{"compound": "RuInO3", "space_group": "P2_1/m", "method": "ML-r2SCAN+U", "relative change in magnetic moment per unit volumetric strain, (dM/M)/(dV/V)": 0.38}
{"compound": "TaIr2In9", "space_group": "P4/mmm", "method": "ML-r2SCAN meta-GGA", "relative change in magnetic moment per unit volumetric strain, (dM/M)/(dV/V)": 3.88}
{"compound": "Sc6FeMg5", "space_group": "Immm", "method": "ML-r2SCAN meta-GGA", "relative change in magnetic moment per unit volumetric strain, (dM/M)/(dV/V)": 1.43}
{"compound": "Sc8PdCu2", "space_group": "C2/m", "method": "ML-r2SCAN meta-GGA", "relative change in magnetic moment per unit volumetric strain, (dM/M)/(dV/V)": 0.77}
{"compound": "GdAg2O2", "space_group": "I4/mmm", "method": "ML-r2SCAN meta-GGA", "relative change in magnetic moment per unit volumetric strain, (dM/M)/(dV/V)": 0.04}
{"compound": "NiMgGe2", "space_group": "Pmc21", "method": "ML-r2SCAN meta-GGA", "relative change in magnetic moment per unit volumetric strain, (dM/M)/(dV/V)": 2.72}
{"compound": "YHf4Ga2CoBIr2", "space_group": "P1", "method": "ML-r2SCAN meta-GGA", "relative change in magnetic moment per unit volumetric strain, (dM/M)/(dV/V)": 4.20}
{"compound": "KEuVO4", "space_group": "Cmcm", "method": "ML-r2SCAN meta-GGA", "relative change in magnetic moment per unit volumetric strain, (dM/M)/(dV/V)": 0.01}
{"compound": "Ti3TaMn2", "space_group": "P4/mmm", "method": "ML-r2SCAN meta-GGA", "relative change in magnetic moment per unit volumetric strain, (dM/M)/(dV/V)": 7.06}
{"compound": "CoRh2Au4", "space_group": "Pmm2", "method": "ML-r2SCAN meta-GGA", "relative change in magnetic moment per unit volumetric strain, (dM/M)/(dV/V)": 0.44}
{"compound": "Pt2CoRhSb2", "space_group": "Ibam", "method": "ML-r2SCAN meta-GGA", "relative change in magnetic moment per unit volumetric strain, (dM/M)/(dV/V)": 3.14}
{"compound": "Fe6Si3Ni2Ge", "space_group": "Immm", "method": "ML-r2SCAN meta-GGA", "relative change in magnetic moment per unit volumetric strain, (dM/M)/(dV/V)": 1.08}
{"compound": "Sr3LaFe2O9", "space_group": "P-3m1", "method": "ML-r2SCAN+U", "relative change in magnetic moment per unit volumetric strain, (dM/M)/(dV/V)": 0.49}
{"compound": "YCo3C2", "space_group": "P6/mmm", "method": "ML-r2SCAN meta-GGA", "relative change in magnetic moment per unit volumetric strain, (dM/M)/(dV/V)": 3.68}
{"compound": "Sc3FeSi2", "space_group": "P4/mmm", "method": "ML-r2SCAN meta-GGA", "relative change in magnetic moment per unit volumetric strain, (dM/M)/(dV/V)": 1.35}
{"compound": "FrAlFe2N2O9F3", "space_group": "C2/c", "method": "ML-r2SCAN+U", "relative change in magnetic moment per unit volumetric strain, (dM/M)/(dV/V)": 0.02}
{"compound": "SrMg2Nb2Sn2MoF18", "space_group": "P1", "method": "ML-r2SCAN+U", "relative change in magnetic moment per unit volumetric strain, (dM/M)/(dV/V)": -0.02}
{"compound": "Mn3Pd4Ir", "space_group": "C2/m", "method": "ML-r2SCAN meta-GGA", "relative change in magnetic moment per unit volumetric strain, (dM/M)/(dV/V)": 0.45}
{"compound": "Ba8Sr2Nb4Co3Ir", "space_group": "Cmmm", "method": "ML-r2SCAN meta-GGA", "relative change in magnetic moment per unit volumetric strain, (dM/M)/(dV/V)": 0.97}
{"compound": "CrTc5", "space_group": "R-3c", "method": "ML-r2SCAN meta-GGA", "relative change in magnetic moment per unit volumetric strain, (dM/M)/(dV/V)": 6.63}
{"compound": "CoZnNiMnTi4O12", "space_group": "P1", "method": "ML-r2SCAN+U", "relative change in magnetic moment per unit volumetric strain, (dM/M)/(dV/V)": 0.10}
{"compound": "C9H8VO8", "space_group": "P-1", "method": "ML-r2SCAN+rVV10", "relative change in magnetic moment per unit volumetric strain, (dM/M)/(dV/V)": 0.06}
{"compound": "Fe2AgIr2", "space_group": "C2/m", "method": "ML-r2SCAN meta-GGA", "relative change in magnetic moment per unit volumetric strain, (dM/M)/(dV/V)": 0.63}
{"compound": "Ra2CrTaO6", "space_group": "P2_1/c", "method": "ML-r2SCAN+U", "relative change in magnetic moment per unit volumetric strain, (dM/M)/(dV/V)": 0.22}